ML estimates for known or invented materials

With ML-r2SCAN with HSE06 band edges, we obtain for the ScPd<sub>2</sub>Ga/GaAs(110) contact (remark: this method failed a lab check) an electron injection barrier of 0.49 eV.
Calculations on the MgIr<sub>2</sub>/O-terminated diamond(110) contact with ML-r2SCAN with HSE06 band edges (remark: this method failed a lab check) yield an electron injection barrier of 3.53 eV.
With ML-r2SCAN with HSE06 band edges, we obtain for the MoIr<sub>3</sub>/InAs(110) contact (remark: this method failed a lab check) an electron injection barrier of -0.55 eV.
With ML-r2SCAN with HSE06 band edges, we obtain for the NbIr/Si(111) contact, with interfacial Mo (remark: this method failed a lab check) an electron injection barrier of 0.53 eV.
With ML-r2SCAN with HSE06 band edges, we obtain for the TiGa<sub>3</sub>/Si(110) contact (remark: this method failed a lab check) an electron injection barrier of 0.44 eV.
Calculations on the IrTe<sub>2</sub>/c-BN(001) contact with ML-r2SCAN with HSE06 band edges (remark: this method failed a lab check) yield an electron injection barrier of 3.42 eV.
Calculations on the Ti<sub>3</sub>Pd<sub>5</sub>/AlGaN<sub>2</sub>(000-1) contact with ML-r2SCAN with HSE06 band edges (remark: this method failed a lab check) yield an electron injection barrier of 1.80 eV.
With ML-r2SCAN with HSE06 band edges, we obtain for the Gd<sub>5</sub>Si<sub>3</sub>/β-Ga<sub>2</sub>O<sub>3</sub>(100) contact (remark: this method failed a lab check; 4f levels left out) an electron injection barrier of 0.06 eV.
Calculations on the Pd/3C-SiC(001) contact with ML-r2SCAN with HSE06 band edges (remark: this method failed a lab check) yield an electron injection barrier of 0.71 eV.
With ML-r2SCAN with HSE06 band edges, we obtain for Ti3Cu4 on 4H-SiC(000-1) (remark: this method failed a lab check) an electron injection barrier of 1.13 eV.
With ML-r2SCAN with HSE06 band edges, we obtain for the Er<sub>3</sub>Si<sub>5</sub>/AlN(10-10) contact (remark: this method failed a lab check; 4f levels left out) an electron injection barrier of 2.33 eV.
With ML-r2SCAN with HSE06 band edges, we obtain for the Mg<sub>2</sub>La/ZnS(001) contact (remark: this method failed a lab check) an electron injection barrier of 0.77 eV.
With ML-r2SCAN with HSE06 band edges, we obtain for the VP/Cd<sub>2</sub>SeTe(001) contact (remark: this method failed a lab check) an electron injection barrier of 0.12 eV.
Calculations on NbO on GaN(0001) with ML-r2SCAN with HSE06 band edges (remark: this method failed a lab check) yield an electron injection barrier of 0.21 eV.
With ML-r2SCAN with HSE06 band edges, we obtain for the PtSn<sub>4</sub>/AlGaAs<sub>2</sub>(001) contact (remark: this method failed a lab check) an electron injection barrier of 0.97 eV.
Calculations on Mo2N on InAlP2(110) with ML-r2SCAN with HSE06 band edges (remark: this method failed a lab check) yield an electron injection barrier of 1.03 eV.